Surrogate-model predictions

ML-estimated DFT-HSE06 run on anatase TiO2 [I41/amd], interstitial Li next to interstitial Na finished: association energy (positive if bound) for (Liᵢ–Naᵢ)•• formed from Liᵢ• + Naᵢ• = -0.02 eV
ML-DFT-HSE06 run on monoclinic zirconium dioxide [P2₁/c], antimony-silver pair (Sb_Zr–Ag_Zr) finished: association energy (positive if bound) for (Ag_Zr–Sb_Zr)′ formed from Ag_Zr′′ + Sb_Zr• = 0.64 eV
ML-estimated DFT-HSE06 run on zinc selenide, lanthanum-arsenic pair (La_Zn–As_Se) finished: association energy (positive if bound) for neutral defects = 2.51 eV
ML-DFT-HSE06 run on monoclinic gallium(III) oxide, oxygen-vacancy pair (Oᵢ–V_Ga) (remark: shallow levels aren't counted) finished: (0/−) thermodynamic transition level above the valence band edge = 1.78 eV
estimated DFT-HSE06 run on quartz-type germania, hydrogen-scandium pair (Hᵢ–Sc_Ge) (remark: shallow levels aren't counted) finished: (+/0) thermodynamic transition level above the valence band edge = 1 eV
estimated DFT-HSE06 run on 4H-SiC [P63mc], Cl on C's site next to interstitial K finished: association energy (positive if bound) for Fermi energy at the conduction band edge = 1.16 eV
surrogate DFT-HSE06 run on wurtzite beryllium oxide, lanthanum-calcium pair (La_Be–Ca_Be) finished: association energy (positive if bound) for (Ca_Be–La_Be)′′′ formed from Ca_Be′′ + La_Be′ = 0.94 eV
surrogate DFT-HSE06 run on HZO [Pc], lanthanum-beryllium pair (La_Hf–Be_Zr), ordered alloy finished: association energy (positive if bound) for neutral defects = 1.76 eV
estimated DFT-r2SCAN run on rhombohedral yttrium oxyfluoride, vacancy-assisted diffusion of substitutional manganese on yttrium sites, 1+ charge state finished: migration barrier = 3.47 eV
surrogate DFT-HSE06 run on silicon, lithium-carbon pair (Liᵢ–Cᵢ) (remark: shallow levels aren't counted) finished: (0/−) thermodynamic transition level above the valence band edge = 1.05 eV
ML-estimated DFT-HSE06 run on monoclinic hafnia, nitrogen-yttrium pair (Nᵢ–Y_Hf) (remark: shallow levels aren't counted) finished: (−/2−) thermodynamic transition level above the valence band edge = 2.86 eV
ML-DFT-HSE06 run on calcium fluoride [Fm-3m], chromium-lutetium pair (Crᵢ–Lu_Ca) finished: association energy (positive if bound) for (Lu_Ca–Crᵢ)••• formed from Lu_Ca• + Crᵢ•• = -0.85 eV
surrogate DFT-HSE06 run on hexagonal lanthana [P-3m1], magnesium-hafnium pair (Mg_La–Hf_La) finished: association energy (positive if bound) for (Hf_La–Mg_La)′′ formed from Hf_La′ + Mg_La′ = 0.24 eV
ML-DFT-HSE06 run on molybdenite (molybdenum disulphide) [P6₃/mmc], rhenium-sodium pair (Re_Mo–Na_Mo) finished: association energy (positive if bound) for neutral defects = 1.75 eV
surrogate DFT-HSE06 run on indium phosphide, tungsten-carbon pair (W_In–C_P) finished: association energy (positive if bound) for neutral defects = 1.82 eV
estimated DFT-HSE06 run on zinc oxide, gallium-silver pair (Ga_O–Ag_Zn) (remark: shallow levels aren't counted) finished: (4+/2+) thermodynamic transition level above the valence band edge = 0.4 eV
surrogate DFT-HSE06 run on zinc-blende GaSb [F-43m], Ge on Ga's site next to P on Sb's site (remark: shallow levels aren't counted) finished: (+/−) thermodynamic transition level below the conduction band edge = 0.08 eV
ML-DFT-r2SCAN run on zinc-blende ZnS, vacancy-assisted diffusion of substitutional titanium on zinc sites, neutral charge state finished: migration barrier = 1.52 eV
ML-estimated DFT-HSE06 run on hexagonal boron nitride, lithium-carbon pair (Liᵢ–C_B) finished: association energy (positive if bound) for Fermi energy at the valence band edge = -1.21 eV
ML-estimated DFT-HSE06 run on zinc-blende SiGe [F-43m], phosphorus-oxygen pair (P_Si–O_Ge), ordered alloy finished: association energy (positive if bound) for (O_Ge–P_Si)• formed from O_Ge× + P_Si• = 1.05 eV
ML-estimated DFT-r2SCAN run on MgO [Fm-3m], Sn migration by the interstitial mechanism, rock-salt, charge 0 finished: migration barrier = 0.63 eV
estimated DFT-HSE06 run on ceria (CeO2) [Fm-3m], Ga on O's site next to Si on Ce's site finished: association energy (positive if bound) for (Ga_O–Si_Ce)• formed from Ga_O• + Si_Ce× = 2.04 eV
estimated DFT-HSE06 run on tetragonal STO [I4/mcm], nitrogen-lanthanum pair (N_O–La_Ti) finished: association energy (positive if bound) for (La_Ti–N_O)•• formed from La_Ti′ + N_O••• = 0.38 eV
surrogate DFT-HSE06 run on IGZO [P2/m], hydrogen-beryllium pair (Hᵢ–Beᵢ), ordered alloy finished: association energy (positive if bound) for Fermi energy at the valence band edge = -0.54 eV